Machine-learning estimates, not calculations

[estimated DFT-HSE06] HfO2 [Pca21], Na on Hf's site next to S on O's site: E_b (Fermi level in the middle of the gap, energy released on pairing) = 0.59 eV
[estimated DFT-HSE06] 4H-SiC, Cr–N complex (Crᵢ–Nᵢ): E_b (Crᵢ[2+] + Nᵢ[0] → (Crᵢ–Nᵢ)[2+], energy released on pairing) = 1.67 eV